# Surrogate-model predictions for possibly hypothetical materials

When Zr$_{3}$N (space group R3) is calculated with ML-r2SCAN+rVV10, the modulus of elasticity in shear is 70 GPa.